Neural-network predictions for known or invented materials

When trigonal zirconium niobium mercury oxide (Zr3Nb9Hg4O2) (P3m1, no. 156) is calculated with ML-DFT-r2SCAN, the resistivity × MFP along the best axis is 18 ×10⁻¹⁶ Ω m². When ScSi2Sn11Ir (Pmn21) is calculated with ML-DFT-r2SCAN, the optical reflectivity R at 450 nm is 62 %. We ran ML-DFT-r2SCAN on hexagonal indium tin telluride (In6SnTe2) (P-62m, no. 189) and found that its imaginary part of the interband dielectric function at 1 eV is 56. We ran ML-r2SCAN+U on Mg2NiPtO6 (P21/c) and found that its root mean square (RMS) electron velocity on the Fermi surface is 1.3 ×10⁵ m/s.